Surrogate-model predictions

{"formula": "monoclinic ZrO2", "sg": "P21/c", "case": "Sr on Zr's site next to W on Zr's site", "xc": "estimated HSE06", "fixed-charge binding energy for Sr_Zr(0) + W_Zr(+2) + h⁺ → Sr_Zr–W_Zr(+3) [eV]": 0.42}
{"formula": "monoclinic HfO2", "case": "Mg substituting for Hf and one Cr atom in an interstitial position side by side", "xc": "ML-HSE06", "complex binding energy, Mg_Hf(-2) + Cr_i(+3) → Mg_Hf–Cr_i(+1) [eV]": 2.57}